Machine-learning estimates for materials that may not exist (not first-principles results).

## ordered Hf$_{0.75}$Zr$_{0.25}$ (Imm2), (010) slab
ML-r2SCAN results
work function Φ: 3.8 eV